Surrogate-model predictions

β-Si3N4 in P63/m, nearest-neighbour configuration of Zr at a site normally held by Si and a single C atom replacing N by ML-predicted HSE06 -> binding energy (positive if they attract) (Fermi level at the valence band's top) -0.3 eV